Machine-learning estimates, not calculations

With ML-r2SCAN+rVV10, we obtain for Ti$_{6}$Ge$_{5}$(011) (Ibam) covered by Hf$_{5}$Al$_{3}$N(10$\bar{1}$1) (P6$_{3}$/mcm) a work of separation of 3.82 J/m^2.
Calculations on ZnCl$_{2}$(100) (Pna2$_{1}$) covered by Hf(10$\bar{1}$0) (P6$_{3}$/mmc) with ML-r2SCAN+rVV10 (remark: this method failed a lab check: work of separation) yield a work of separation of 2.05 J/m^2.
With ML-r2SCAN+rVV10, we obtain for CaGa$_{2}$As$_{2}$(10$\bar{1}$4) (R$\bar{3}$m) covered by Ta$_{3}$B$_{2}$(100) (P4/mbm) (remark: this method failed a lab check: work of separation) a work of separation of 1.87 J/m^2.
Calculations on CaO(100) (Fm$\bar{3}$m) covered by DyH$_{2}$(111) (Fm$\bar{3}$m) with ML-r2SCAN+rVV10 (remark: this method failed a lab check: work of separation) yield a work of separation of 0.56 J/m^2.
With ML-r2SCAN+rVV10, we obtain for CoSn(10$\bar{1}$0) (P6/mmm) covered by LaH$_{2}$(111) (Fm$\bar{3}$m) a work of separation of 2.05 J/m^2.
Calculations on NbRu(101) (P4/mmm) covered by Mo$_{2}$GaC(10$\bar{1}$0) (P6$_{3}$/mmc) with ML-r2SCAN+rVV10 yield a work of separation of 3.64 J/m^2.
Calculations on Pm-3m MgAg(111) on Pm-3m SrTiO3(100) with ML-r2SCAN+rVV10 (remark: this method failed a lab check: work of separation) yield a work of separation of 1.73 J/m^2.
With ML-r2SCAN+rVV10, we obtain for P63/mmc PtSb(10-11) on Fm-3m Al(111) a work of separation of 2.62 J/m^2.
With ML-r2SCAN+rVV10, we obtain for Sb$_{2}$Te(0001) (P$\bar{3}$m1) covered by C(0001) (P6$_{3}$/mmc) a work of separation of 0.3 J/m^2.
Calculations on ZnSnF$_{6}$(11$\bar{2}$0) (R$\bar{3}$) covered by Co(0001) (P6$_{3}$/mmc) with ML-r2SCAN+rVV10 (remark: this method failed a lab check: work of separation) yield a work of separation of 0.87 J/m^2.
With ML-r2SCAN+rVV10, we obtain for La$_{2}$Pd$_{2}$O$_{5}$(100) (P4$_{2}$/m) covered by Ni$_{3}$Si(100) (Pm$\bar{3}$m) (remark: this method failed a lab check: work of separation) a work of separation of 1.58 J/m^2.
With ML-r2SCAN+rVV10, we obtain for SrCaSi(100) (Pnma) covered by MnO$_{2}$(100) (P4$_{2}$/mnm) a work of separation of 2.15 J/m^2.
With ML-r2SCAN+rVV10, we obtain for Si$_{2}$N$_{2}$O(110) (Cmc2$_{1}$) covered by ZnSb(100) (Pbca) a work of separation of 0.9 J/m^2.
With ML-r2SCAN+rVV10, we obtain for SrS(100) (Fm$\bar{3}$m) covered by Ta$_{2}$Ni(110) (I4/mcm) (remark: this method failed a lab check: work of separation) a work of separation of 1.83 J/m^2.
With ML-r2SCAN+rVV10, we obtain for P6/mmm AlB2(10-11) on P21/m Ir4Si5(100) a work of separation of 2.38 J/m^2.
Calculations on HfO$_{2}$(101) (P4$_{2}$/nmc) covered by BN(110) (F$\bar{4}$3m) with ML-r2SCAN+rVV10 yield a work of separation of 1.23 J/m^2.
With ML-r2SCAN+rVV10, we obtain for P63/mmc Cr2AlC(0001) on Pm-3m Ni3Ge(100) a work of separation of 5.85 J/m^2.
With ML-r2SCAN+rVV10, we obtain for V$_{2}$C(010) (Pbcn) covered by Cu$_{3}$Ge(100) (Pmmn) a work of separation of 3.53 J/m^2.
Calculations on P63/mmc Os(0001) on Im-3m Nb(111) with ML-r2SCAN+rVV10 yield a work of separation of 4.8 J/m^2.
With ML-r2SCAN+rVV10, we obtain for Pm-3m FeRh(110) on Im-3m W(110) a work of separation of 4.76 J/m^2.
Calculations on PdGe(111) (Pnma) covered by Rh(100) (Fm$\bar{3}$m) with ML-r2SCAN+rVV10 yield a work of separation of 4.1 J/m^2.
With ML-r2SCAN+rVV10, we obtain for Rb$_{2}$HgO$_{2}$(001) (I4/mmm) covered by YSi$_{2}$(001) (I4$_{1}$/amd) (remark: this method failed a lab check: work of separation) a work of separation of 0.35 J/m^2.
Calculations on BaTiO$_{3}$(100) (P4mm) covered by PrN(100) (Fm$\bar{3}$m) with ML-r2SCAN+rVV10 yield a work of separation of 1.5 J/m^2.
With ML-r2SCAN+rVV10, we obtain for SrTiO$_{3}$(100) (Pm$\bar{3}$m) covered by CrB$_{4}$(100) (Pnnm) (remark: this method failed a lab check: work of separation) a work of separation of 3.26 J/m^2.